# Machine-learning estimates for possibly hypothetical materials (not first-principles results)

Calculations on CaMg2 [Fd-3m] with ML-r²SCAN, quasi-harmonic to first order yield an average linear CTE at 300 K (r2SCAN) of 19.3 ppm/K.
Calculations on Cu2GaB6 [P-6] with ML-r2SCAN yield a predicted VBM–CBM gap of 0.00 eV.
Calculations on PdNb/a-ZrO2 with ML-r2SCAN (remark: a learned potential made the glass) yield an unrelaxed Wad of 2.43 J/m².
With ML-r²SCAN+U, we obtain for GaVSe2O8 [P21/c] a hole mass of 5.8 m₀.
With ML-r2SCAN, we obtain for a solid solution of indium in palladium at a temperature of 900 K a free energy change per solute atom on segregation from the bulk to grain boundaries of -0.09 eV.
Calculations on the a-SiO2/a-HfO2 interface with PmO_x interlayer (Pm dose 10.9×10¹⁴ cm⁻²) with ML-r2SCAN (remark: a learned potential made the glass; this method failed a lab check; the HfO2 is largely crystalline) yield a threshold voltage shift of -0.546 V.
Calculations on CuIF [P213] with ML-r2SCAN yield a r2SCAN-calculated ε_inf of 6.43.
With ML-r2SCAN, we obtain for Ta8Cu2Sn2Pt3 [Pm-3m] a predicted VBM–CBM gap of 0.00 eV.
With ML-r2SCAN, we obtain for Hf2NiPt5 [Pbam] a formation energy from the elements of -1.04 eV atom⁻¹.
Calculations on glassy gallium-tellurium-sulfur (33 at.% Ga, 10 at.% Te and 57 at.% S) with an ML model of a learned potential yield a mass density (ρ) of 3.53 g cm⁻³.
With ML-r²SCAN+D4, we obtain for CoGaAlF7 [Imma] a predicted VBM–CBM gap of 1.82 eV.
With ML-r²SCAN+rVV10, we obtain for Na3ErI6 [C2] a hole mass of 1.70 m₀.
Calculations on BaGeSiS4 [P21/m] with ML-r²SCAN+rVV10 yield a formation energy from the elements of -1.20 eV atom⁻¹.
With ML-r²SCAN+D3, we obtain for glassy arsenic-antimony-tellurium (15 at.% As, 21 at.% Sb and 64 at.% Te) (remark: a learned potential made the glass) a formation energy per atom of 0.06 eV atom⁻¹.
Calculations on Ra2U2SO11 [Cm] with ML-r²SCAN+U yield a hole mass of 5.4 m₀.
With ML-r²SCAN+rVV10, we obtain for Rb3Ag4Br9 [R-3m] a formation energy from the elements of -0.99 eV atom⁻¹.
Calculations on a stack of two AgCSO3F3 monolayers with ML-r²SCAN+rVV10 (remark: this method failed a lab check) yield an interfacial work of separation of 0.147 J/m².
With ML-r2SCAN, we obtain for ZrIn8AgRh14 (10-1) [P1] a γ_surf of 1.62 J/m².
With ML-r2SCAN, we obtain for a neutral Pt vacancy in PtTe5 [C2/m] (Pt-rich) an energy of formation of 2.32 eV.
With ML-r2SCAN, we obtain for CsInP2O7 [P6322] a r2SCAN-calculated ε_inf of 2.58.
With ML-HSE06 + SOC, we obtain for AlGaP (31.25% Al)/GaAs, coherently strained to (001)-oriented GaAs (remark: this method failed a lab check) a valence band discontinuity ΔEv (positive if higher in Al0.3125Ga0.6875P) of -0.48 eV.
With ML-HSE06 + SOC, we obtain for GaAs0.25Sb0.75/InP0.6875Sb0.3125 on InSb(110) (remark: this method failed a lab check) a valence band discontinuity ΔEv (positive if higher in GaAs0.25Sb0.75) of 0.33 eV.
Calculations on the point defect Br_O in ordered Ba0.25Sr0.75O [Cmmm] with ML-r²SCAN with HSE06 band edges (remark: further charges may be stable) yield a (+/0) level relative to the valence band maximum of 4.17 eV.
With an ML model of a learned potential, we obtain for glassy arsenic-antimony-selenium (16 at.% As, 16 at.% Sb and 68 at.% Se) a mass density (ρ) of 4.69 g cm⁻³.
With ML-r2SCAN, we obtain for VNiRhIr [Pmmm] a formation energy from the elements of -0.38 eV atom⁻¹.
With ML-r2SCAN, we obtain for Al8Zn4Rh9C4N2 [R-3m] a plasma energy of 3.17 eV.
Calculations on MnMo2W2Se8S2 [Pnn2] with ML-HSE06, on the structure from r²SCAN+rVV10 yield a clamped-ion dielectric permittivity ε(∞) of 12.3.
With ML-r2SCAN, we obtain for Rh2AsTe [P4mm] a predicted VBM–CBM gap of 0.00 eV.
Calculations on the (110) surface of Mg3MoN4 [I-42m] with ML-r2SCAN yield an ionization potential of 4.99 eV.
Calculations on a TeO2(101)/SrNiF6(11-20) stack with ML-r²SCAN+rVV10 (remark: this method failed a lab check) yield a separation work of 0.38 J/m².
Calculations on NbCl3 [C2/m] with ML-HSE06 yield a clamped-ion dielectric permittivity ε(∞) of 4.56.
Calculations on La2Sc2Ag3Sn2Pt [P3] with ML-r2SCAN yield a plasma energy of 1.85 eV.